* MgCu2SbAs in P4/nmm: ML-r2SCAN meta-GGA cohesion energy calculated with SO coupling 3.11 eV per atom